# Values estimated by a neural network for real and hypothetical materials

Crystal  Functional  Remark  Valence offset (film less substrate) [eV]
Fd-3m ZnCr2O4(111) on top of Fm-3m PbSe(100)  ML-r²SCAN+rVV10 with HSE06 band edges  -  -1.9
Cmc21 ZrGeTe4(010) on top of P63mc GaN(10-10)  ML-r²SCAN+rVV10 with HSE06 band edges  -  1.6
P-4m2 AlInAs2(001) [zincblende (100)] on top of Imma Zn2SnO4(010) [spinel (110)]  ML-r²SCAN+rVV10 with HSE06 band edges  -  1.8
Pbca HfO2(010) on top of P3121 Te(10-10), fit 2  ML-r²SCAN+rVV10 with HSE06 band edges  -  -3.5
Pbca PdSe2(001) on Pnma CsPbBr3(010)  ML-r²SCAN+rVV10 with HSE06 band edges  -  0.5
P21/c ZrO2(11-1) on P42/mnm ZnF2(110)  ML-r²SCAN+rVV10 with HSE06 band edges  -  1.6
R-3m YOF(0001) on top of P42/m PdS(001)  ML-r²SCAN+rVV10 with HSE06 band edges  -  -1.8
R-3 NaBiO3(0001) on top of Ia-3 In2O3(100)  ML-r²SCAN+rVV10 with HSE06 band edges  -  -1.0
I-43d Sc4C3(100) on top of Fm-3m PbSe(100), fit 4  ML-r²SCAN+rVV10 with HSE06 band edges  -  0.7
F-43m ZnSe(110) on top of R-3m NiBr2(0001)  ML-r²SCAN+rVV10 with HSE06 band edges  -  1.0
Pnnm PtO2(010) on top of I-42d CuInTe2(110)  ML-r²SCAN+rVV10 with HSE06 band edges  -  -0.8
Fm-3m NaCl(100) on top of C2/m Ga2O3(100)  ML-r²SCAN+rVV10 with HSE06 band edges  -  0.0
I41/amd HfSiO4(101) on top of Fm-3m BaTe(100)  ML-r²SCAN+rVV10 with HSE06 band edges  -  -3.2
Pnna GeAsSe(001) on top of Pnma BaSi2O5(100)  ML-r²SCAN+rVV10 with HSE06 band edges  -  0.4
I41/a ZrGeO4(001) on top of Pm-3m SrZrO3(110)  ML-r²SCAN+rVV10 with HSE06 band edges  -  -0.7
Pnnm CaBr2(010) on top of R-3 ZnSnF6(01-12)  ML-r²SCAN+rVV10 with HSE06 band edges  -  3.6
P-3m1 Ge2Sb2Te5(0001) on top of F-43m InP(111)B, fit 3  ML-r²SCAN+rVV10 with HSE06 band edges  -  0.0
Fm-3m MgO(100) on top of Immm Sr2PdO3(001)  ML-r²SCAN+rVV10 with HSE06 band edges  -  -1.3
Fd-3m Ge(100) on top of R-3m Sr3P2O8(01-12)  ML-r²SCAN+rVV10 with HSE06 band edges  -  4.2
Pn-3m SiC2N4(100) on top of P213 FeSn(100)  ML-r²SCAN+rVV10 with HSE06 band edges  -  -1.9
P-3m1 HfSe2(0001) on top of P-4m2 CdZnTe2(001) [zincblende (100)], fit 2  ML-r²SCAN+rVV10 with HSE06 band edges  -  -0.8
Fd-3m MgAl2O4(110) on top of P-3m1 Er2O2Se(0001)  ML-r²SCAN+rVV10 with HSE06 band edges  4f levels left out  -2.9
P-3m1 HfSe2(0001) on F-43m GaAs(110)  ML-r²SCAN+rVV10 with HSE06 band edges  -  -0.6
P4/nmm SnO(001) on top of P63/mmc WSe2(0001)  ML-r²SCAN+rVV10 with HSE06 band edges  -  0.6